Rough figures, taken from calculations and perturbed at random

{"formula": "HfZrO4", "sg": "Pc", "case": "interstitial tantalum diffusion, ordered ferroelectric, charge +5", "xc": "approximate r2SCAN", "remark": "The r2SCAN search in the smaller supercell gave a path whose top lies 0.3 eV above this path's highest saddle in that same cell; r2SCAN's barrier changed by -0.65 eV from the smaller supercell to the larger, so it may not be converged in the cell's size", "rate-limiting migration barrier (along [1 0 -1]) [eV]": 2.44}
{"formula": "SiGe", "case": "Mg atom at an interstitial site with charge +2, ordered zinc-blende", "xc": "approximate r2SCAN", "activation energy for migration (in all three dimensions) [eV]": 0.63}
{"formula": "bixbyite Sc2O3", "case": "vacancy-assisted Zr on Sc sites (with V_Sc), q = -2", "xc": "approximate r2SCAN", "migration barrier (in all three dimensions) [eV]": 3.25}
{"formula": "HfSiO4", "case": "interstitial Pt atoms in charge state 0, zircon-type", "xc": "approximate HSE06", "diffusion barrier (along [0 0 1]) [eV]": 0.89}